Learned estimates of DFT results for real and hypothetical materials (not first-principles results)

interface between Sc3In and GaAs(001)
functional: ML-r²SCAN
interface energy E_int: -1.63 J m-2

Ba0.5Sr0.5Ti0.5Ge0.5O3/KTaO3, coherently strained to (001)-oriented Ba0.5Pb0.5Zr0.5Sn0.5O3
functional: an ML model of a dielectric-dependent hybrid with spin–orbit coupling
remark: this method failed a lab check
conduction band offset (second layer relative to the first layer): -0.56 eV

Sn5CaTe6 (C2/m, No. 12)
functional: ML-HSE06
estimated band-gap energy: 0.58 eV

glassy Ge0.19Sb0.04Te0.69Se0.08
functional: ML-r²SCAN+D3
remark: a learned potential made the glass
formation energy E_f: 0.05 eV per atom

SnY5Se4 (Pna2_1, No. 33)
functional: ML-HSE06
estimated band-gap energy: 0.00 eV

amorphous Co71Fe22Al7
functional: ML-r²SCAN
remark: a learned potential made the glass; the modulus is about 15% above a fully relaxed glass's
E-modulus: 158 GPa

Hf2Ba3Se7 (I4/mmm, No. 139)
functional: ML-r²SCAN+rVV10
conduction-band effective mass: 0.250 m_0

Ca5Ge3O11 (P-1), interstitial Se, in the growth that favours it most
functional: ML-r²SCAN with HSE06 band edges
remark: further charges may be stable
formation energy with the Fermi level at midgap: 3.00 eV

Zn2AgCu (Fm-3m, No. 225), neutral zinc vacancy, Zn-rich regime
functional: ML-r²SCAN
defect formation enthalpy ΔH_f: 0.48 eV

ordered AlSe0.5S0.5 (R3m, No. 160)
functional: ML-r²SCAN
κ_L (avg., isotopically pure, 300 K, r2SCAN-BTE): 25.2 W/(m K)

YPO4 (P2_1/m, No. 11), yttrium vacancy, at the allowed chemical potentials that minimize its formation energy
functional: ML-r²SCAN with HSE06 band edges
remark: further charges may be stable
formation energy with the Fermi level at midgap: 0.32 eV

amorphous Ge17Ga20S63
functional: an ML model of a learned potential
density: 3.01 g/cm^3

Ge0.9375Si0.0625/Ge, coherently strained to (001)-oriented Si
functional: ML-HSE06 with spin–orbit coupling
remark: this method failed a lab check
conduction band offset (second layer relative to the first layer): 0.03 eV

CuAsPd (C2/m, No. 12)
functional: ML-r²SCAN+rVV10
estimated band-gap energy: 0.00 eV

CrSe2O6 (I4/mcm), (102) surface
functional: ML-r²SCAN
surface energy σ: 0.32 J m-2

Na2N6H9BRe3 (Cmc2_1, No. 36)
functional: ML-r²SCAN+rVV10
E_form: -0.40 eV per atom